Surrogate-model predictions for materials that may not exist (not first-principles results).

Formula, Space group, Theory, Electron Frohlich coupling
Cu4Pb2O3F10, I-42m, ML-r2SCAN+rVV10 and r2SCAN, 4.8
TlPd2S3, P-3m1, ML-r2SCAN, 0.351
RuBi₂LiO₆, #110, ML-r2SCAN, 1.83
InLuO₃, #185, ML-r2SCAN, 1.46